Estimates for ideal, clean interfaces

Ru(10-10) on a GeS(100) substrate by ML-r²SCAN+rVV10 (remark: this method failed a lab check: work of separation) -> interfacial work of separation 2.7 J/m2
P4/mbm Nb3Si2(110) on Pm-3m ScPt3(110) by ML-r²SCAN+rVV10 -> interfacial work of separation 5.4 J/m2
Nb5Si3(101) on a CuAu3(111) substrate by ML-r²SCAN+rVV10 -> interfacial work of separation 3.1 J/m2
YB2(10-11) on a FeNi3(111) substrate by ML-r²SCAN+rVV10 -> interfacial work of separation 3.4 J/m2
CaSO4(100) on a HfPdSn(110) substrate by ML-r²SCAN+rVV10 -> interfacial work of separation 1.2 J/m2
TiAl(001) on a Cr2AlC(0001) substrate by ML-r²SCAN+rVV10 -> interfacial work of separation 5.4 J/m2
RbSmSe2(0001) on a MgBr2(0001) substrate by ML-r²SCAN+rVV10 -> interfacial work of separation 0.2 J/m2
La(001) on MoC(10−10) (tungsten carbide structure) by ML-r²SCAN+rVV10 (remark: this method has passed no lab check, and failed one on pairs that react) -> interfacial work of separation 3.6 J/m2
hexagonal C(0001) on a SmSF(001) substrate by ML-r²SCAN+rVV10 (remark: this method failed a lab check: work of separation) -> interfacial work of separation 0.3 J/m2
Ti6O(10-10) on a MnIr(112) substrate by ML-r²SCAN+rVV10 -> interfacial work of separation 4.5 J/m2
I41md NbP(101) on C2/m TiO(201) by ML-r²SCAN+rVV10 -> interfacial work of separation 2.7 J/m2
Sr(0001) on an YNi2(111) substrate by ML-r²SCAN+rVV10 -> interfacial work of separation 1.6 J/m2
PtIn2(111) on a fcc Co(111) substrate by ML-r²SCAN+rVV10 -> interfacial work of separation 2.1 J/m2
FePt(100) on a ZnSnSb2(110) substrate by ML-r²SCAN+rVV10 (remark: this method failed a lab check: work of separation) -> interfacial work of separation 2.5 J/m2
Pm(0001) on a Cs2GeF6(111) substrate by ML-r²SCAN+rVV10 (remark: this method failed a lab check: work of separation) -> interfacial work of separation 0.7 J/m2
PdCoO2(01-12) on an In4Se3(010) substrate by ML-r²SCAN+rVV10 (remark: this method failed a lab check: work of separation) -> interfacial work of separation 0.7 J/m2